Surrogate-model predictions

Within estimated r2SCAN+rVV10, Cd(0001) on RuB2(210) (ruthenium diboride structure) (remark: this method has passed no lab check, and failed one on pairs that react) is found to have a separation work of 1.92 J m⁻².
orthorhombic Cu3Al(100) grown on hexagonal Zr(0001) was studied in estimated r2SCAN+rVV10, where its ideal work of separation (W_sep) equals 3.58 J m⁻².
hexagonal NbAu2(11-20) grown on rhombohedral AgScO2(0001) was studied in estimated r2SCAN+rVV10 (remark: this method failed a lab check: work of separation), where its ideal work of separation (W_sep) equals 2.2 J m⁻².
Within estimated r2SCAN+rVV10, Immm V3B4(110) on Pm-3m NbO(100) is found to have an ideal work of separation (W_sep) of 5.04 J m⁻².
Within estimated r2SCAN+rVV10, P6/mmm LaZn5(10-10) on R-3m As(0001) is found to have an ideal work of separation (W_sep) of 1.4 J m⁻².
a V(110)/baddeleyite-type HfO2(111) stack was studied in estimated r2SCAN+rVV10 (remark: this method failed a lab check: a work of adhesion's change between two substrates), where its separation work equals 2.44 J m⁻².
cubic YIr2(110) grown on hexagonal Mo2GaC(0001) was studied in estimated r2SCAN+rVV10, where its ideal work of separation (W_sep) equals 5 J m⁻².
Within estimated r2SCAN+rVV10, cubic Co2MnAl(110) grown on cubic SrS(100) (remark: this method failed a lab check: work of separation) is found to have an ideal work of separation (W_sep) of 0.9 J m⁻².
cubic CaTe(100) grown on rhombohedral Ca2AsI(10-14) was studied in estimated r2SCAN+rVV10, where its ideal work of separation (W_sep) equals 0.92 J m⁻².
Fm-3m Cs2SnCl6(111) on R3m KBrO3(11-20) was studied in estimated r2SCAN+rVV10, where its ideal work of separation (W_sep) equals 0.26 J m⁻².
hexagonal Be(0001) grown on cubic TmIn3(100) was studied in estimated r2SCAN+rVV10, where its ideal work of separation (W_sep) equals 2.17 J m⁻².
Within estimated r2SCAN+rVV10, R-3c Ti2O3(0001) on P63/mmc NiAs(10-10) is found to have an ideal work of separation (W_sep) of 1.85 J m⁻².
hexagonal Sc5Si3(10-10) grown on tetragonal MnPd(110) was studied in estimated r2SCAN+rVV10, where its ideal work of separation (W_sep) equals 3.09 J m⁻².
Within estimated r2SCAN+rVV10, cubic SrPd2(110) grown on cubic LaPb3(110) is found to have an ideal work of separation (W_sep) of 1.96 J m⁻².
Within estimated r2SCAN+rVV10, hexagonal VB2(10-12) grown on hexagonal Zr3Al3C5(0001) is found to have an ideal work of separation (W_sep) of 3.19 J m⁻².
Within estimated r2SCAN+rVV10, Pt(001) on Ta3N5(011) (pseudobrookite structure) (remark: this method failed its lab check) is found to have a separation work of 2.33 J m⁻².